Estimated by a model fitted to DFT

tetragonal NbAs(103) deposited on orthorhombic CrB₄(100)
functional: ML-predicted r2SCAN+rVV10
work per unit area to separate the interface into two free surfaces: 3.29 J/m²